A fitted model's guesses for known or invented materials (not calculations)

Within ML-r2SCAN+rVV10, tetragonal Fe$_{2}$B(101) covered by tetragonal Ba$_{4}$Sb$_{2}$O(001) (remark: this method failed a lab check) is found to have an ideal work of separation of 1.44 J/m^2.
Within ML-r2SCAN with HSE06 band edges, NbO on Si(001), with segregated Ga (remark: this method failed a lab check) is found to have a Schottky barrier to the conduction band of 0.49 eV.
The (02$\bar{3}$) surface plane of beryllium zirconium tantalum bromide (BeZr$_{4}$Ta$_{2}$Br$_{12}$) (P$\bar{1}$) was studied in ML-r2SCAN, where its VBM depth below vacuum equals 4.25 eV.
the TiCu$_{2}$Al/Si(111) interface was studied in ML-r2SCAN with HSE06 band edges (remark: this method failed a lab check), where its Schottky barrier to the conduction band equals 0.31 eV.
SrCuAu (P-6m2) was studied in ML-r2SCAN, where its G-modulus equals 22.7 GPa.
B-P-O glass (cation ratio B:P = 74:26) was studied in ML-r2SCAN+rVV10 (remark: a learned potential made the glass), where its formation energy equals -2.44 eV/atom.
W-Ti-O glass (cation ratio W:Ti = 67:33) was studied in ML-r2SCAN+rVV10 (remark: a learned potential made the glass), where its formation energy equals -2.52 eV/atom.
CaCu$_{10}$Ag intermetallic (Pmmm) was studied in ML-r2SCAN, where its unscreened plasma frequency equals 6.03 eV.
Within ML-HSE06, magnesium arsenide (MgAs$_{7}$) (P2$_{1}$/c) is found to have an estimated bandgap of 1.11 eV.
Within ML-r2SCAN, scandium cobalt silicide (ScCoSi$_{3}$) (Cmmm) is found to have an estimated bandgap of 0.00 eV.
Within ML-r2SCAN+rVV10, the AlGaS$_{3}$ homobilayer (remark: this method failed a lab check) is found to have a W$_{sep}$ of 0.271 J/m^2.
amorphous Si21As13Te29S37 was studied in ML-r2SCAN with HSE06's shift (remark: a learned potential made the glass; this method failed a lab check), where its estimated E$_{g}$ (Tauc) equals 1.22 eV.
Diffusion of interstitial praseodymium in Au5 Pr6 Sb5 Te2 (P2$_{1}$2$_{1}$2$_{1}$) (ion charge: 1, path: the easiest) was studied in ML-HSE06 on a learned potential's paths, where its migration barrier equals 1.26 eV.
Within ML-r2SCAN, the (103) surface of RbPtGa6 (P4/nmm) is found to have an E$_{surf}$ of 0.68 J/m^2.
Tc-doped Ni at 850 K was studied in ML-r2SCAN, where its free energy of solute segregation to grain boundaries equals -0.22 eV.
Ba$_{4}$CaAg intermetallic (C2/m) was studied in ML-LDA, where its compression modulus equals 12.7 GPa.
monoclinic MgV$_{2}$O$_{6}$(001) covered by orthorhombic CdP$_{2}$(100) was studied in ML-r2SCAN+rVV10 (remark: this method failed a lab check), where its ideal work of separation equals 0.52 J/m^2.
an Al$_{0.375}$Ga$_{0.625}$P$_{0.4375}$Sb$_{0.5625}$/In$_{0.0625}$Al$_{0.75}$Ga$_{0.1875}$As heterostructure, strained to InP (001) was studied in ML-HSE06 + SOC (remark: this method failed a lab check), where its valence band offset E$_{v}$(Al$_{0.375}$Ga$_{0.625}$P$_{0.4375}$Sb$_{0.5625}$) − E$_{v}$(In$_{0.0625}$Al$_{0.75}$Ga$_{0.1875}$As) equals 0.46 eV.
body-centered cubic W(110) deposited on orthorhombic AgCu$_{2}$PS$_{4}$(010) was studied in ML-r2SCAN+rVV10 with HSE06 band edges (remark: this method failed a lab check), where its Schottky barrier to the conduction band equals 1.75 eV.
CoCrO$_{4}$·H$_{2}$O (C2/c) was studied in ML-r2SCAN+U, where its conduction-band effective mass equals 4.1 mₑ.
a B6 F2 O11 Sr3(001) slab (P2$_{1}$) (from the bulk band edges) was studied in ML-HSE06, where its VBM depth below vacuum equals 7.42 eV.
a B1 Sb3 Ti5(10$\bar{1}$0) slab (P6$_{3}$/mcm) was studied in ML-r2SCAN, where its E$_{surf}$ equals 1.16 J/m^2.
Within ML-r2SCAN, LiSc(HPO4)2 (Cc) is found to have a hole effective mass of 9.2 mₑ.
Within ML-r2SCAN, the (11-1) surface of Na2Pd5P3 (C2/c) is found to have a WF of 3.51 eV.